Machine-learning estimates, not calculations

At the estimated r2SCAN level, the 0 state of Co(i) in zinc-blende CdTe shows a migration energy of 0.38 eV.